Values estimated by a neural network for possibly hypothetical materials (not calculations)

Pt$_3$Zn deposited on β-Ga$_2$O$_3$(001) by ML-DFT (r2SCAN) → interfacial energy σ 1.67 J m⁻²
LaZn on 4H-SiC(0001) by ML-DFT (r2SCAN) → interfacial energy σ 1.38 J m⁻²
V3Ir on CdZnTe2(001) by ML-DFT (r2SCAN) → interfacial energy σ 1.56 J m⁻²
RhO$_2$ deposited on Cd$_2$SeTe(001) by ML-DFT (r2SCAN) → interfacial energy σ -0.34 J m⁻²
Co$_2$Si deposited on diamond(001) by ML-DFT (r2SCAN) → interfacial energy σ 4.09 J m⁻²
Be5Au on GaP(001) by ML-DFT (r2SCAN) → interfacial energy σ 0.95 J m⁻²
Zr$_2$Rh deposited on Cd$_2$SeTe(110) by ML-DFT (r2SCAN) → interfacial energy σ -0.08 J m⁻²
Sc$_3$RuC$_4$ deposited on CdTe(110) by ML-DFT (r2SCAN) → interfacial energy σ -0.08 J m⁻²
ScRh$_3$ deposited on α-Ga$_2$O$_3$(0001) by ML-DFT (r2SCAN) → interfacial energy σ -0.79 J m⁻²
TiSe deposited on AlGaN$_2$(000$\bar{1}$) by ML-DFT (r2SCAN) → interfacial energy σ 0.08 J m⁻²
IrTe$_2$ deposited on AlN(000$\bar{1}$) by ML-DFT (r2SCAN) → interfacial energy σ 2.05 J m⁻²
BeCu deposited on InAlP$_2$(001) by ML-DFT (r2SCAN) → interfacial energy σ 1.06 J m⁻²
TaRh$_3$ deposited on GaP(001) by ML-DFT (r2SCAN) → interfacial energy σ 0.41 J m⁻²
Pb deposited on ZnO(000$\bar{1}$) by ML-DFT (r2SCAN) → interfacial energy σ 0.80 J m⁻²
TaV$_2$ deposited on InAs(110) by ML-DFT (r2SCAN) → interfacial energy σ 0.22 J m⁻²
Pd2Ge on α-Ga2O3(0001) by ML-DFT (r2SCAN) → interfacial energy σ 1.73 J m⁻²
NiSb$_2$ deposited on GaAs(110) by ML-DFT (r2SCAN) → interfacial energy σ 0.85 J m⁻²
ScPd deposited on GaSb(110) by ML-DFT (r2SCAN) → interfacial energy σ 0.13 J m⁻²
RhPb$_2$ deposited on GaN(0001) by ML-DFT (r2SCAN) → interfacial energy σ 1.51 J m⁻²
Zr$_5$Te$_4$ deposited on InP(001) by ML-DFT (r2SCAN) → interfacial energy σ 0.06 J m⁻²
RuGa on CdZnTe2(110) by ML-DFT (r2SCAN) → interfacial energy σ 0.85 J m⁻²
NbZn$_3$ deposited on 3C-SiC(110) by ML-DFT (r2SCAN) → interfacial energy σ 2.39 J m⁻²
Ti2Ga on H-terminated diamond(110) by ML-DFT (r2SCAN) → interfacial energy σ 0.92 J m⁻²
Mo$_2$S$_3$ deposited on 3C-SiC(110) by ML-DFT (r2SCAN) → interfacial energy σ 1.96 J m⁻²
V$_2$H deposited on InGaAs$_2$(001) by ML-DFT (r2SCAN) → interfacial energy σ 0.69 J m⁻²
PtSn$_4$ deposited on diamond(001) by ML-DFT (r2SCAN) → interfacial energy σ 4.25 J m⁻²
Hf2Ga3 on CdZnTe2(001) by ML-DFT (r2SCAN) → interfacial energy σ 0.71 J m⁻²
CoSi on Ga2AsP(001) by ML-DFT (r2SCAN) → interfacial energy σ 1.85 J m⁻²
ScPt deposited on 3C-SiC(001) by ML-DFT (r2SCAN) → interfacial energy σ 1.26 J m⁻²
NiAl deposited on GaP(110) by ML-DFT (r2SCAN) → interfacial energy σ 1.29 J m⁻²
RhSn$_2$ deposited on c-BN(001) by ML-DFT (r2SCAN) → interfacial energy σ 4.84 J m⁻²
NiZn on c-BN(110) by ML-DFT (r2SCAN) → interfacial energy σ 3.70 J m⁻²